Rough figures, taken from calculations and perturbed at random

According to approximate HSE06, an In_{Hf}-Li_{i} pair in m-hafnia has an E_bind (positive means attraction) for In_{Hf}′ + Li_{i}• ⇌ (In_{Hf}–Li_{i})× of 0.23 eV.